Approximate values: calculated results with some random noise added.

For reference, the approximate HSE06 + SOC CBO (In₀.₆₂₅Al₀.₃₇₅As − In₀.₁₂₅Al₀.₈₇₅As₀.₅₆₂₅Sb₀.₄₃₇₅) for the In₀.₁₂₅Al₀.₈₇₅As₀.₅₆₂₅Sb₀.₄₃₇₅/InAlAs (62.5% In) heterojunction grown on InP(110) is -0.34 eV.
The approximate HSE06 + SOC functional places the CBO (InAs − Al₀.₈₁₂₅Ga₀.₁₈₇₅As₀.₁₈₇₅Sb₀.₈₁₂₅) for Al0.8125Ga0.1875As0.1875Sb0.8125/InAs on GaSb(001) at -1.20 eV.
For reference, the approximate HSE06 + SOC CBO (AlSb − InAs₀.₈₇₅Sb₀.₁₂₅) for the InAsSb (12.5% Sb)/AlSb heterojunction grown on InAs(001) is 1.28 eV.
The approximate HSE06 + SOC functional places the CBO (In₀.₁₈₇₅Ga₀.₈₁₂₅As₀.₁₈₇₅Sb₀.₈₁₂₅ − Zn₀.₁₂₅Cd₀.₈₇₅S₀.₅Te₀.₅) for Zn0.125Cd0.875S0.5Te0.5/In0.1875Ga0.8125As0.1875Sb0.8125 on GaSb(110) (remark: this method failed a lab check: barrier for electrons) at -0.10 eV.
